Surrogate-model predictions

According to surrogate HSE06, substitutional Sr on the Al site and Hf on the Al sublattice side by side in θ-Al2O3 (remark: shallow levels aren't counted) has a ε(+2/+1) referenced to the valence band edge of 0.34 eV.
At the surrogate HSE06 level, Cr at an interstitial site directly beside Sn substituting for Cu in cuprite (Cu2O) (remark: shallow levels aren't counted) shows a +1/0 transition level relative to the CBM (downward) of 0.53 eV.
According to ML-estimated HSE06, Pt on Si's site next to interstitial Co in silicon (remark: shallow levels aren't counted) has a +1/0 thermodynamic level (from VBM) of 0.48 eV.
According to surrogate HSE06, N occupying one O site directly beside Sc occupying one Hf site in monoclinic HfO2 (remark: shallow levels aren't counted) has a ε(+5/+4) measured down from the conduction band edge of 5.33 eV.
According to ML-predicted HSE06, Ag on Si's site next to interstitial Li in 4H-SiC (space group P63mc) has an energy gain upon Ag_Si(-2) + Li_i(+1) → Ag_Si–Li_i(-1) of 1.78 eV.
According to surrogate HSE06, a complex of substitutional As on the O sublattice and a Mg_Zn substitution in wurtzite ZnO (space group P63mc) has a charge-conserving binding energy for As_O(+2) + Mg_Zn(0) → As_O–Mg_Zn(+2) of 0.14 eV.
According to ML-r2SCAN, interstitial Sn diffusion in Sc2O3 (space group Ia-3) (bixbyite, charge +4) has a rate-limiting migration barrier of 2.2 eV.
At the ML-predicted r2SCAN level, the +3 state of interstitially diffusing La in garnet Y3Al5O12 shows an activation energy for migration of 1.54 eV.